monoclinic Cd₉O₂S₇ (P2₁) | ML-r2SCAN meta-GGA | low-frequency dielectric constant: 10